# Surrogate-model predictions for real and hypothetical materials (not first-principles results)

crystal & symmetry & system & method & remark & result \\
\hline
Zr$_{3}$Ag$_{2}$VAl$_{3}$ & #189 & - & ML-r2SCAN meta-GGA & - & bulk over shear modulus 2.03 \\
Ir$_{2}$GeTe & #26 & - & ML-r2SCAN meta-GGA & - & states at Fermi level with spin-orbit coupling 0.338 per eV per atom \\
La$_{2}$Ni$_{4}$ZnGe$_{3}$ & #115 & - & ML-r2SCAN meta-GGA & - & reflectance (633 nm) 51.7 % \\
Hg$_{16}$Cu$_{15}$AuO$_{16}$Se$_{16}$ & #1 & - & ML-r2SCAN meta-GGA & - & Young's modulus 40.1 GPa \\
GaHfMoO6 & I4mm & at 300 K & ML-r²SCAN+U & - & lattice thermal conductivity 6.8 W/(m K) \\
Si–Ta–O–N glass (19 at.% Si, 16.8 at.% Ta, 32.8 at.% O and 31.5 at.% N) & - & - & ML-r²SCAN with HSE06's shift & a learned potential made the glass; this method failed a lab check & refractive index at 633 nm 2.155 \\
Ti–Ta–Te–Zr–O glass (21.36 at.% Ti, 5.83 at.% Ta, 4.21 at.% Te, 0.97 at.% Zr and 67.64 at.% O) & - & - & ML-r²SCAN with HSE06's shift & a learned potential made the glass; this method failed a lab check & refractive index at 633 nm 2.318 \\
Sc$_{2}$AlSi$_{2}$ & #12 & - & ML-r2SCAN meta-GGA & - & elastic constant (C11) 181 GPa \\